Predictions of a model fitted to DFT for known or invented materials

ML-G0W0 with spin-orbit coupling run on Na4Si9P6H16 (P1) finished: predicted band gap = 3.9 eV
ML-HSE06 run on Li2BaSnTe4 (P-62m) finished: predicted band gap = 1.0 eV
ML-G0W0 with spin-orbit coupling run on Zn16Ge15TeO48 (R3) finished: predicted band gap = 2.7 eV
ML-HSE06 run on Cs3K3W2N6 (P2) finished: predicted band gap = 2.8 eV
ML-HSE06 run on NiSb12Te7S4 (R-3m) finished: predicted band gap = 0.0 eV
ML-HSE06 run on Rb2TaI6 (Fm-3m) finished: predicted band gap = 0.9 eV
ML-HSE06 run on Ti3VReNiO (I41md) finished: predicted band gap = 0.0 eV
ML-HSE06 run on In3TaTe4 (I-43m) finished: predicted band gap = 1.6 eV
ML-HSE06 run on In3Ag11Br4Cl21 (P42/mmc) finished: predicted band gap = 0.0 eV
ML-HSE06 run on C12H18N2S4 (P21/c) finished: predicted band gap = 4.1 eV
ML-DD-RSH-CAM with spin-orbit coupling run on Sr4Al6O12Te (R-3) finished: predicted band gap = 5.2 eV
ML-HSE06 run on MnRbAlF6 (P312) finished: predicted band gap = 5.7 eV
ML-HSE06 run on Ba3S2H4 (Pna21) finished: predicted band gap = 3.7 eV
ML-HSE06 run on NiCoSnS4 (P4/nmm) finished: predicted band gap = 0.0 eV
ML-HSE06 run on Rb4V2O7 (P212121) finished: predicted band gap = 5.3 eV
ML-HSE06 run on Mn4CoCu3Si4Ir3Ru (P3m1) finished: predicted band gap = 0.0 eV
ML-HSE06 run on Y4Ge3 (I-43d) finished: predicted band gap = 0.0 eV
ML-HSE06 run on Ag2Cr3NbS8 (Pm) finished: predicted band gap = 0.4 eV
ML-HSE06 run on CdIn4Sb4S (Imm2) finished: predicted band gap = 0.4 eV
ML-HSE06 run on MoCr4Al (F-43m) finished: predicted band gap = 0.0 eV
ML-GW (G₀W₀@r2SCAN) run on HfRuC4O12 (P-1) finished: predicted band gap = 2.8 eV
ML-DD-RSH-CAM with spin-orbit coupling run on Sb2OF4 (C2/c) finished: predicted band gap = 6.8 eV
ML-HSE06 run on H3PdAuC3O5 (P21) finished: predicted band gap = 3.0 eV
ML-HSE06 run on Ca4OF6 (P6/mmm) finished: predicted band gap = 6.3 eV
ML-HSE06 run on Ca9U3In8Ge6N24 (C2/m) finished: predicted band gap = 1.3 eV
ML-HSE06 run on SrSn2Cl6 (R-3m) finished: predicted band gap = 3.6 eV
ML-evGW0 run on Hg3BeS4 (I-42m) finished: predicted band gap = 1.5 eV
ML-HSE06 run on Ag3Sn2GeTe6 (Fddd) finished: predicted band gap = 0.0 eV
ML-HSE06 run on Ca3Sn2O7 (Cmc21) finished: predicted band gap = 4.5 eV
ML-HSE06 run on Y2Pt2Ga3 (C2/m) finished: predicted band gap = 0.0 eV
ML-HSE06 run on SrBa2Br6·8H2O (P21212) finished: predicted band gap = 5.6 eV
ML-HSE06 run on Cr4VTe8 (P-3m1) finished: predicted band gap = 0.0 eV